Surrogate-model predictions for known or invented materials (not simulated directly):

| Formula | Space group | Method | Result |
|---|---|---|---|
| rhombohedral MnCo2NiAl4 | R-3m | ML-r²SCAN | atomization energy per atom with SOC 4.44 eV per atom |
| orthorhombic PdHfSe3 | Cmc21 | ML-r²SCAN | minimum unscreened plasma energy over polarizations 0.75 eV |